Predictions of a model fitted to DFT for known or invented materials (not calculations)

ML-r2SCAN+rVV10 run on potassium rubidium zirconium sulfide K3RbZr2S8 (P-1), at T = 300 K finished: lattice thermal conductivity κ_l in the absence of isotopic disorder = 0.79 W/(m K)
ML-r2SCAN+rVV10 run on film of cubic BaNbO3(100) on orthorhombic PdP2O6(210) (remark: this method failed a lab check) finished: work of separation = 2.18 J/m2